Tc2ZnV [Pmmm, No. 47] by ML-r²SCAN -> spin polarization P at the Fermi energy 0 %